| Crystal | Symmetry | Method | Predicted VBM–CBM gap [eV] |
|---|---|---|---|
| Cs2Na3Tl3Se4 | P21 | ML-HSE | 1.97 |